{"formula": "AlGeSb", "sg": "P3m1", "xc": "ML-r2SCAN+rVV10", "ΔHf [eV/atom]": -0.1}
{"formula": "orthorhombic Sc5MoReC7", "sg": "Amm2, No. 38", "xc": "ML-PBEsol", "ΔHf [eV/atom]": -0.5}